compound  theory  dens. [g/cm3]
amorphous Si9Ga16Se75  an ML model of a learned potential  4.03